Output of a DFT surrogate:

Calculations on ZrNbNiB (P-3m1) with ML-DFT (r2SCAN) yield a lowest plasmon of 18.0 eV. Calculations on ScPd2Sb (Pmmn, No. 59) with ML-DFT (r2SCAN) yield a lowest plasmon of 12.9 eV. Calculations on BaPtPdBi2 (P2_1/m, No. 11) with ML-r2SCAN+rVV10 yield a lowest plasmon of 11.2 eV. With ML-DFT (r2SCAN), we obtain for Sc5Mg2Cr2Al (Pm, No. 6) a lowest plasmon of 13.2 eV. With ML-DFT (r2SCAN), we obtain for ScB12 (Fm-3m, No. 225) a lowest plasmon of 2.9 eV. With ML-DFT (r2SCAN), we obtain for CaCu2GeGa (I4mm, No. 107) a lowest plasmon of 13.9 eV. Calculations on Zr5N2 (C2/c) with ML-r2SCAN+rVV10 yield a lowest plasmon of 16.3 eV. Calculations on MnZn2 (Fd-3m, No. 227) with ML-DFT (r2SCAN) yield a lowest plasmon of 13.4 eV. Calculations on ZrNb2N (P4/nmm) with ML-DFT (r2SCAN) yield a lowest plasmon of 14.9 eV. Calculations on Sr2SiBi4 (I4/mmm, No. 139) with ML-r2SCAN+rVV10 yield a lowest plasmon of 12.0 eV. With ML-DFT (r2SCAN), we obtain for MgIr2Sr4 (R-3m) a lowest plasmon of 7.6 eV. Calculations on Si2Y3ScTe6 (C2/m, No. 12) with ML-r2SCAN+rVV10 yield a lowest plasmon of 16.0 eV.